Machine-learning estimates, not calculations

estimated HSE06 hybrid DFT run on hafnon (HfO4Si), complex of a beryllium substitutional on silicon and a germanium substitutional on hafnium finished: association energy (positive means attraction) for Be_Si²⁻ + Ge_Hf⁰ -> (Be_Si-Ge_Hf)²⁻ = 0.39 eV
ML-predicted HSE06 hybrid DFT run on AlN, complex of an arsenic substitutional on nitrogen and a boron substitutional on aluminum finished: association energy (positive means attraction) for As_N²⁺ + B_Al⁰ -> (As_N-B_Al)²⁺ = 1.97 eV
ML-predicted HSE06 hybrid DFT run on cassiterite (O2Sn), complex of a tantalum substitutional on tin and chlorine in an interstitial position finished: association energy (positive means attraction) for p-type limit, E_F = E_v = -0.43 eV
ML-predicted HSE06 hybrid DFT run on α-Al2O3, complex of a germanium substitutional on aluminum and cobalt in an interstitial position (remark: shallow levels aren't counted) finished: trap level E_t − E_v (4+/3+) = 0.43 eV
ML-predicted r2SCAN meta-GGA run on MgO, diffusion of the Ba_Mg-Va_Mg complex, -2 charge state finished: migration barrier = 2.78 eV
ML-estimated HSE06 hybrid DFT run on beta-Si3N4 [P63/m], C on Si's site next to Cd on Si's site finished: association energy (positive means attraction) for neutral defects = 1.47 eV
ML-predicted HSE06 hybrid DFT run on diamond-cubic Ge [Fd-3m], Be on Ge's site next to O on Ge's site finished: association energy (positive means attraction) for p-type limit, E_F = E_v = 1.64 eV
estimated HSE06 hybrid DFT run on alpha-quartz SiO2 [P3221], interstitial Cu next to interstitial H (remark: shallow levels aren't counted) finished: trap level E_t − E_v (3+/2+) = 0.67 eV
ML-estimated r2SCAN meta-GGA run on tetragonal O2Zr [No. 137], hafnium interstitial migration, tetragonal, +4 charge state finished: migration barrier = 2.68 eV
ML-HSE06 hybrid DFT run on α-SnO [P4/nmm], B on Sn's site next to Mn on Sn's site (remark: shallow levels aren't counted) finished: trap depth E_c − E_t (+/0) = 0.4 eV
ML-estimated HSE06 hybrid DFT run on ceria (CeO2) [No. 225], complex of a scandium substitutional on cerium and chlorine in an interstitial position (remark: shallow levels aren't counted) finished: trap level E_t − E_v (-/2-) = 2.96 eV
surrogate HSE06 hybrid DFT run on tetragonal O4SiZr [No. 141], complex of a fluorine substitutional on oxygen and a strontium substitutional on zirconium (remark: shallow levels aren't counted) finished: trap depth E_c − E_t (+/-) = 5.64 eV
ML-predicted HSE06 hybrid DFT run on cubic O3Sc2, complex of an arsenic substitutional on scandium and a carbon substitutional on oxygen finished: association energy (positive means attraction) for n-type limit, E_F = E_c = 0.1 eV
ML-HSE06 hybrid DFT run on zinc-blende CSi, complex of an oxygen substitutional on carbon and a sulfur substitutional on carbon (remark: shallow levels aren't counted) finished: trap level E_t − E_v (4+/2+) = 0.7 eV
surrogate HSE06 hybrid DFT run on m-HfO2, complex of a fluorine substitutional on oxygen and copper in an interstitial position finished: association energy (positive means attraction) for F_O⁺ + Cu_i²⁺ -> (F_O-Cu_i)³⁺ = -0.42 eV
surrogate HSE06 hybrid DFT run on zinc-blende CdTe [F-43m], vacancy of Cd next to interstitial F (remark: shallow levels aren't counted) finished: trap level E_t − E_v (+/-) = 0.3 eV
ML-estimated HSE06 hybrid DFT run on monoclinic GaInO4Zn [No. 10], complex of a magnesium substitutional on indium and an yttrium substitutional on indium, ordered alloy finished: association energy (positive means attraction) for p-type limit, E_F = E_v = 0.17 eV
ML-predicted HSE06 hybrid DFT run on sinoite (N2OSi2), complex of a fluorine substitutional on nitrogen and a sodium substitutional on silicon finished: association energy (positive means attraction) for F_N⁰ + Na_Si²⁻ -> (F_N-Na_Si)²⁻ = 3.66 eV
estimated HSE06 hybrid DFT run on zinc-blende Si0.5Ge0.5 [No. 216], complex of an oxygen substitutional on germanium and a vacant germanium site, ordered alloy (remark: shallow levels aren't counted) finished: trap level E_t − E_v (-/2-) = 1 eV
estimated HSE06 hybrid DFT run on zinc-blende GaSb [F-43m], C on Ga's site next to F on Sb's site finished: association energy (positive means attraction) for neutral defects = 1.2 eV
estimated HSE06 hybrid DFT run on rutile TiO2 [P42/mnm], I on O's site next to interstitial Cu (remark: shallow levels aren't counted) finished: trap depth E_c − E_t (6+/5+) = 3.07 eV
ML-predicted HSE06 hybrid DFT run on monoclinic ordered Hf0.5Zr0.5O2 [No. 7], complex of a bromine substitutional on oxygen and an yttrium substitutional on hafnium, ordered alloy finished: association energy (positive means attraction) for Br_O⁺ + Y_Hf⁻ -> (Br_O-Y_Hf)⁰ = 0.32 eV
estimated r2SCAN meta-GGA run on cubic CaF2 [No. 225], diffusion of the Ge_Ca-Va_Ca complex, fluorite-type, neutral finished: migration barrier = 1.94 eV
estimated HSE06 hybrid DFT run on molybdenite (MoS2) [No. 194], complex of an aluminum substitutional on molybdenum and beryllium in an interstitial position finished: association energy (positive means attraction) for neutral defects = 3.71 eV
ML-HSE06 hybrid DFT run on cubic BN [No. 216], complex of a calcium substitutional on boron and a silicon substitutional on nitrogen finished: association energy (positive means attraction) for Ca_B⁻ + Si_N⁰ -> (Ca_B-Si_N)⁻ = 0.47 eV
estimated HSE06 hybrid DFT run on GaN, complex of a fluorine substitutional on nitrogen and a molybdenum substitutional on gallium finished: association energy (positive means attraction) for F_N²⁺ + Mo_Ga⁺ -> (F_N-Mo_Ga)³⁺ = -0.87 eV
ML-estimated r2SCAN meta-GGA run on cubic SZn [No. 216], cobalt interstitial migration, zinc-blende, +1 charge state finished: migration barrier = 0.57 eV
surrogate HSE06 hybrid DFT run on zinc-blende AsB, complex of a carbon substitutional on boron and a titanium substitutional on boron (remark: shallow levels aren't counted) finished: trap level E_t − E_v (2+/+) = 0.54 eV
surrogate HSE06 hybrid DFT run on tetragonal SrTiO3 [I4/mcm], Fe on Ti's site next to Nb on Ti's site (remark: shallow levels aren't counted) finished: trap level E_t − E_v (2+/+) = 0.81 eV
estimated HSE06 hybrid DFT run on diamond cubic Si [Fd-3m], interstitial Cu next to interstitial N (remark: shallow levels aren't counted) finished: trap level E_t − E_v (2+/+) = 0.01 eV
ML-estimated HSE06 hybrid DFT run on β-Ga2O3 [C2/m], W on Ga's site next to Zn on Ga's site finished: association energy (positive means attraction) for Fermi level at the host's own trapped hole's level = 0.18 eV
ML-estimated HSE06 hybrid DFT run on cubic Y2O3 [Ia-3], vacancy of Y next to interstitial C finished: association energy (positive means attraction) for Va_Y³⁻ + C_i⁴⁺ -> (Va_Y-C_i)⁺ = 5.6 eV